| Compound | Symmetry | System | Method | Remark | Result |
|---|---|---|---|---|---|
| Ag1 Al1 Ti2 | P4/mmm | - | ML-r²SCAN | - | ε″ (interband, 1 eV) 30 |
| Ta-terminated ditantalum nitride (10−11) with a lead(111) overlayer | - | - | ML-r2SCAN+rVV10 | this method failed a lab check | W_ad (capped at 2γ_metal) 0.9 J/m² |
| AlTiTaN4 | Pmma | - | ML-r²SCAN | - | R_min at the reflectivity dip 28 % |
| La3 Ni4 O2 Sb4 | I4/mmm | - | ML-r²SCAN | - | stiffness matrix element C13 61 GPa |
| BiAs3S6 | P21/m | Pd on S's site, in the growth that favours it most | ML-r2SCAN+rVV10 with HSE06 band edges | further charges may be stable | defect formation energy ΔH_D,q (q = -1, E_F = E_V) 1.9 eV |
| ordered MnIn0.5Al0.5O3 | R3 | - | ML-r2SCAN+U | - | m_h (∥ ab) 1.6 m0 |
| SrMg6MnO8 | P4/mmm | - | ML-r2SCAN+U shifted to the HSE06 gap | - | n(E ⊥ c) at 589 nm 1.8 |
| ordered Ba0.5Sr0.5Te | P4/mmm | - | ML-r2SCAN shifted to the HSE06 gap + SOC | - | limiting efficiency of a 0.5-micrometre-thick solar cell based on the direct absorption spectrum 11 % |
| LaPdAl4 | Cmcm | - | ML-r²SCAN | - | color coordinate L* 82 |
| Ca2 O7 Ta2 | C2/m | - | ML-r²SCAN | - | κ_min 0.9 W m-1 K-1 |
| Sr5LaAg6 | Immm | - | ML-r²SCAN | - | color coordinate L* 71 |
| MgGe2O5 | P-1 | N on O's site, in the growth that favours it most | ML-r2SCAN with HSE06 band edges | further charges may be stable | defect formation energy ΔH_D,q (q = +2, E_F = E_V) 0.1 eV |
| As2 Ba2 Mg1 | P2_1/c | - | ML-r2SCAN+rVV10 | - | vibrational contribution to the free energy at 1000 K -474 meV atom⁻¹ |
| Ca5 Ge1 Te6 | C2/m | - | ML-r2SCAN+rVV10 | - | ∂E_g/∂p -70 meV/GPa |
| Ca2Lu2CuNi2Sn | P4/mmm | - | ML-r²SCAN | - | volume-specific absorption cross-section σ_abs/V of a small sphere in H₂O (700–1350 nm) 7.4 μm²/μm³ |
| Cl6 La1 Sn1 Tl1 | P-31c | - | ML-r2SCAN+rVV10 | - | m_e*[001] 17 m0 |
| C6H20N6O8Pt | P-1 | - | ML-r2SCAN+rVV10 | - | cohesive energy including spin-orbit coupling 4.2 eV/atom |
| Al6CrO12 | R-3 | - | ML-DD-r2SCANH with spin-orbit coupling | - | difference between the lowest direct and fundamental band gaps (E_dir − E_g) in DD-r2SCANH 0.04 eV |
| Ba2Ga2As | C2/c | - | ML-r2SCAN+rVV10 | - | ε″ (interband, 5 eV) 6.4 |
| B5 Be6 K1 Na2 O15 | C2 | - | ML-r²SCAN | - | estimated minimum vertical gap between the valence and conduction bands 5.5 eV |
| Cr1 Cs2 H6 Na1 | P-3m1 | - | ML-r²SCAN | - | maximum local spin magnetic moment μ_spin within a sphere 2.2 Bohr magnetons |
| Ga4 Ti7 Zn1 | P-3m1 | - | ML-r²SCAN | - | R at λ = 633 nm 53 % |
| B6 Ba2 Ge3 Mg1 | Pnma | - | ML-r2SCAN shifted to the HSE06 gap | - | n(0) 3.2 |
| Hf6CoP2 | P-62m | - | ML-r²SCAN | - | R at λ = 633 nm 55 % |